Q: What does ML-r2SCAN+U give for CsBaF₃ (space group I4/mcm, tetragonal)?
A: The estimated direct band gap is 6.54 eV.